{"compound": "Os in Ni at 900 K", "method": "ML-r2SCAN", "free energy of segregation to grain boundaries [eV]": -0.15}
{"compound": "F in Co at 800 K", "method": "ML-r2SCAN", "free energy of segregation to grain boundaries [eV]": -1.25}
{"compound": "Si impurity in Ni at T = 450 K", "method": "ML-r2SCAN", "free energy of segregation to grain boundaries [eV]": -0.42}
{"compound": "Cr in Cu at 850 K", "method": "ML-r2SCAN", "free energy of segregation to grain boundaries [eV]": -0.30}
{"compound": "F impurity in Cu at T = 400 K", "method": "ML-r2SCAN", "free energy of segregation to grain boundaries [eV]": -1.01}
{"compound": "Tl impurity in Cu at T = 700 K", "method": "ML-r2SCAN", "free energy of segregation to grain boundaries [eV]": -0.73}
{"compound": "F in Ag at 750 K", "method": "ML-r2SCAN", "free energy of segregation to grain boundaries [eV]": -0.59}
{"compound": "Ga in Cu at 500 K", "method": "ML-r2SCAN", "free energy of segregation to grain boundaries [eV]": -0.23}
{"compound": "Sb impurity in Ni at T = 800 K", "method": "ML-r2SCAN", "free energy of segregation to grain boundaries [eV]": -0.72}
{"compound": "Fe impurity in Co at T = 700 K", "method": "ML-r2SCAN", "free energy of segregation to grain boundaries [eV]": -0.15}
{"compound": "Bi in Ti at 900 K", "method": "ML-r2SCAN", "free energy of segregation to grain boundaries [eV]": -0.37}
{"compound": "Pt impurity in Rh at T = 750 K", "method": "ML-r2SCAN", "free energy of segregation to grain boundaries [eV]": -0.22}